We used a machine-learned model to estimate what the named method would give for every value below; these are not calculations or measurements. Some random noise has been added.

According to ML-predicted r2SCAN+rVV10, the relaxed work of separation (cost per unit area of detaching the film, with the impurity on the more favourable face) for In(101)/tungsten carbide-type TaN(10-10) with 8.9 atoms of F per square nanometre between film and substrate (remark: this method has passed no lab check, and failed one on pairs that react) equals 1.1 J/m2.
If you need the relaxed work of separation for an overlayer of Mo(110) on ζ-Fe2N-type W2C(111) with 12.2 atoms/nm² of N at the buried interface (remark: not checked against measurements), ML-predicted r2SCAN gives 3.02 J/m2.
Q: What is the ML-predicted r2SCAN relaxed separation energy per unit area for the TiN(001)/anti-CdI2-type Ta2C(01-11) junction incorporating O at 0.42 monolayer coverage (remark: not checked against measurements)? A: 0.86 J/m².
The interfacial work of separation that ML-predicted r2SCAN+rVV10 assigns to baddeleyite-type HfO2(-111) coated with Rh(001), with B at a coverage of 0.92 ML at the boundary (remark: this method failed a lab check: a work of adhesion's change between two substrates) is 1.29 J/m².
The ML-predicted r2SCAN number for the relaxed separation work (lower of the values for leaving the impurity on the film or on the substrate) of the Cu(111)/Li2SiO3(100) (lithium metasilicate structure) interface after the addition of S at an areal density of 4.0 nm^-2 (remark: not checked against measurements) is 0.1 J/m2.
With exchange and correlation described by ML-predicted r2SCAN+rVV10, the relaxed separation energy per unit area for Cu(001) in contact with MnP-type NiSi(011) across an interface containing 11.3 atoms/nm² of N (remark: this method has passed no lab check, and failed one on pairs that react) is 1.7 J/m2.
If ML-predicted r2SCAN is used for the Ag(111)-on-HfO2(111) (baddeleyite structure) interface carrying 2.1e14 atoms/cm² of Al (remark: not checked against measurements), the resulting relaxed adhesion energy (work per area to split the interface, minimized over which surface keeps the impurity) is about 0.82 J/m2.
For the relaxed adhesion energy (work per area to split the interface, minimized over which surface keeps the impurity) of a layer of Au(111) on a substrate of SnO2(110) (rutile structure) with F at a coverage of 0.25 ML sandwiched between them (remark: not checked against measurements), ML-predicted r2SCAN yields 1.2 J/m².
Using ML-predicted r2SCAN, we find that the work of separation (relaxed separated slabs minus the joined interface, per unit area, with the impurity on its preferred side) for Hf-ended orthorhombic perovskite-type SrHfO3(101) covered first with a sheet density of 2.3e14 C atoms per cm² and then with Pd(111) (remark: not checked against measurements) is 0.92 J/m2.
Q: What is the ML-predicted r2SCAN+rVV10 relaxed work of separation for Cu(111) on Ta3N5(011) (pseudobrookite structure) with 2/3 ML of S between them (remark: this method failed its lab check)? A: 0.8 J/m².
ML-predicted r2SCAN+rVV10 predicts the relaxed adhesion energy (work per area to split the interface, minimized over which surface keeps the impurity) for the interface between In(101) and rock salt-type VC(001) containing 5.8e14 atoms/cm² of N (remark: this method has passed no lab check, and failed one on pairs that react) to be 1.22 J/m2.
